Machine-learning estimates, not calculations

a Na (110) (Im-3m)/As2S3 (010) (P21/c) junction was studied in ML-predicted r²SCAN+rVV10 (remark: this method failed a lab check: work of separation), where its work of separation equals 1.57 J/m².
Within ML-predicted r²SCAN+rVV10, Fd-3m MgCu2(100) on P63/mmc BaNiO3(11-20) (remark: this method failed a lab check: work of separation) is found to have a work of separation of 2.44 J/m².
Within ML-predicted r²SCAN+rVV10, an YbIn (110) (Pm-3m)/IrSb3 (110) (Im-3) junction (remark: this method failed a lab check: work of separation) is found to have a work of separation of 1.97 J/m².
a Mo5Ge3 (100) (I4/mcm)/TiS3 (10-1) (P21/m) junction was studied in ML-predicted r²SCAN+rVV10 (remark: this method failed a lab check: work of separation), where its work of separation equals 1.63 J/m².
Within ML-predicted r²SCAN+rVV10, a Hf3Si2 (100) (P4/mbm)/LaPd3 (111) (Pm-3m) junction is found to have a work of separation of 3.31 J/m².
Within ML-predicted r²SCAN+rVV10, Cr(110) on SrO(001) (rock salt structure) (remark: this method failed a lab check: a work of adhesion's change between two substrates) is found to have a work of separation of 1.2 J/m².
Within ML-predicted r²SCAN+rVV10, a ScGe2 (010) (Cmcm)/CeO2 (111) (Fm-3m) junction (remark: this method failed a lab check: work of separation) is found to have a work of separation of 1.99 J/m².
Within ML-predicted r²SCAN+rVV10, P4/mmm NbRu(101) on I4/mmm TaNi2(110) is found to have a work of separation of 4.74 J/m².